Estimated by a model fitted to DFT

crystal & theory & remark & interfacial work of separation [J/m²] \\
\hline
rutile-type IrO2 (100) grown on cubic Mg2Si (111) & estimated r2SCAN+rVV10 & this method failed a lab check: work of separation & 2.31 \\
tetragonal NbP (101) grown on trigonal Hf2N2S (0001) & estimated r2SCAN+rVV10 & this method failed a lab check: work of separation & 1.6 \\
D03-ordered Fe3Al (100) grown on orthorhombic PtGe (001) & estimated r2SCAN+rVV10 & - & 3.44 \\
Cmcm VB(111) on Pm-3m CoGa(110) & estimated r2SCAN+rVV10 & - & 3.78 \\
hexagonal K3P (10-10) grown on orthorhombic LaRhO3 (110) & estimated r2SCAN+rVV10 & - & 1.36 \\
rhombohedral LiPb (01-12) grown on tetragonal Ba3SiO5 (001) & estimated r2SCAN+rVV10 & this method failed a lab check: work of separation & 0.59 \\
P63/mmc Co(0001) on Pbam Y4C5(100) & estimated r2SCAN+rVV10 & - & 2.06 \\
C2/m As2Te3(001) on R-3 ZnPdF6(0001) & estimated r2SCAN+rVV10 & - & 0.8 \\
α-Ti2Se (110) grown on MoSi2-type OsAl2 (001) & estimated r2SCAN+rVV10 & this method failed a lab check: work of separation & 2.88 \\
Al (001) on N-terminated Ta2N (0001) & estimated r2SCAN+rVV10 & this method has passed no lab check, and failed one on pairs that react & 2.28 \\
cubic LuPd (110) grown on cubic CoGa (110) & estimated r2SCAN+rVV10 & - & 3.02 \\
orthorhombic CrB (111) grown on cubic BaSnO3 (110) & estimated r2SCAN+rVV10 & this method failed a lab check: work of separation & 2.17 \\
hexagonal PtSn (10-10) grown on orthorhombic InPO4 (011) & estimated r2SCAN+rVV10 & this method failed a lab check: work of separation & 0.84 \\
R-3m CuGaO2(01-12) on Fm-3m AgBr(111) & estimated r2SCAN+rVV10 & - & 0.53 \\
cubic AgCl (100) grown on orthorhombic CaZrO3 (001) & estimated r2SCAN+rVV10 & - & 0.73 \\
orthorhombic Cu3Sn (001) grown on cubic SrTiO3 (100) & estimated r2SCAN+rVV10 & this method failed a lab check: work of separation & 0.73 \\